Estimates, from a fitted model

Columns: ML-estimated band gap energy [eV]; ML-estimated static dielectric constant
RbSmSnTe4 1.00 13
BiSCl0.28I0.72 1.61 46
RbAsSe1.62S1.38 1.96 9
Ti0.01Sn0.99O2 3.84 13
Eu4Ge3Se6O6 1.54 13
K2SnI3Br3 1.72 9
Rb2NaYI5.9Br0.1 3.69 7.0
O7Pr2Ti2 3.42 38